Machine-learning estimates, not calculations

With ML-r2SCAN+rVV10, we obtain for trigonal SiTe2(0001) on orthorhombic Ca3GeO(110) (remark: this method failed a lab check: work of separation) a work of separation of 1.44 J m⁻².